Estimated by a model fitted to DFT

With ML-predicted HSE06, we obtain for the Ge_Si-Sr_Si pair in beta-Si3N4 (P63/m) a complex binding energy, Ge_Si(0) + Sr_Si(-1) → Ge_Si–Sr_Si(-1) of 0.12 eV. Calculations on the nearest-neighbour configuration of the Mg_Zr substitutional defect and a single O interstitial in m-ZrO2 with estimated HSE06 yield a neutral-state association energy of 1.25 eV. Calculations on interstitial Cr paired with a N interstitial in MgO (Fm-3m) with ML-estimated HSE06 yield a binding energy (positive if they attract) (Fermi level at the conduction band's bottom) of 0.71 eV. With estimated HSE06, we obtain for Cl substituting for C paired with Co at a site normally held by C at nearest-neighbour distance in 3C-SiC (F-43m) a binding energy (positive if they attract) (Cl_C(+3) + Co_C(+1) → Cl_C–Co_C(+4)) of -0.84 eV. With ML-HSE06, we obtain for Cl on O's site next to Ti on Hf's site in hafnon, HfSiO4 a neutral complex dissociation energy of 3.73 eV. With ML-predicted HSE06, we obtain for a Cu atom at an interstitial site beside S at an O site in quartz-type GeO2 a binding energy with the Fermi level at the host's own trapped hole's level of -1.98 eV. Calculations on one Ge atom in place of a host Hf atom and the C-on-Zr substitution side by side in Hf0.5Zr0.5O2 in hafnia's polar orthorhombic form, with Hf and Zr in alternate (001) planes with ML-HSE06 yield a fixed-charge binding energy for C_Zr(+1) + Ge_Hf(0) → C_Zr–Ge_Hf(+1) of 0.8 eV. Calculations on N on O's site next to interstitial vanadium (V, which isn't a vacancy) in wurtzite BeO (P63mc) with surrogate hybrid DFT (HSE06) yield a pairing energy (> 0 is attractive) for Fermi energy at the conduction band edge of -0.88 eV.